# Output of a DFT surrogate for real and hypothetical materials

[ML-HSE06] monoclinic CaY4Si5O17 [P21/m], (100) surface plane, from the bulk band edges: ionization energy = 8.17 eV